Formula & Space group & System & Theory & Remark & Result \\
\hline
amorphous La88Si12 oxide & - & - & ML-r²SCAN & a learned potential made the glass & form. energy -3.43 eV/atom \\
MgO10P2Rb2W & P1 & (101) slab & ML-r²SCAN & - & ionisation energy 5.80 eV \\
AlAs/AlAsSb (Sb fraction 0.5625) heterostructure, pseudomorphic on InP(001) & - & - & ML-HSE06 + spin-orbit coupling & this method failed a lab check & valence band lineup (AlAs measured from AlAs0.4375Sb0.5625) -0.47 eV \\
amorphous Ga0.37Si0.29Ca0.23B0.11Ox & - & - & ML-r2SCAN with HSE06's shift & a learned potential made the glass; this method failed a lab check & predicted optical gap E_opt from Tauc extrapolation 4.87 eV \\
amorphous Y-Si-Al-O-N (cation ratio Y:Si:Al = 52:41:7, N/(N+O) = 0.17) & - & - & ML-r2SCAN with HSE06's shift & a learned potential made the glass; this method failed a lab check & predicted optical gap E_opt from Tauc extrapolation 4.89 eV \\
Ta2CrRu & Fm-3m & - & ML-r²SCAN & - & bulk modulus B 261 GPa \\
Mg2Ni2O5 & Fmmm & - & ML-HSE06 & - & predicted band-gap energy 1.95 eV \\
Sn(101)/1L BiOCl junction & - & - & ML-r2SCAN+rVV10 with HSE06 band edges & this method failed a lab check & n-SBH -0.25 eV \\
Mg7Mo16O32Pt & P1 & - & ML-r2SCAN+U & - & bulk modulus B 149 GPa \\
Er2Ta4Nb3GeAu3C5 & P-1 & - & ML-r²SCAN & - & shear modulus μ 85 GPa \\
ScAlN2(010) [wurtzite (10-10)]/SrZrN2(10-14) & - & - & ML-r2SCAN+rVV10 with HSE06 band edges & - & valence band lineup (ScAlN2 measured from SrZrN2) -0.66 eV \\
P2Tl & P21/c & (110) slab & ML-r2SCAN+rVV10 & - & surface energy per unit area 0.47 J/m^2 \\
amorphous Ga–As–Se (14 at.% Ga, 31 at.% As and 55 at.% Se) & - & - & ML-r2SCAN+rVV10 & a learned potential made the glass & energy of formation from the elements -0.21 eV/atom \\
Rb3Sb & P63/mmc & (11-28) surface & ML-r2SCAN+rVV10 & - & surface energy per unit area 0.28 J/m^2 \\
O3ScY & Imma & - & ML-r²SCAN & - & static εr 38.0 \\
Dy on ZnO(10-10) & - & - & ML-r²SCAN & - & interface energy -7.10 J/m^2 \\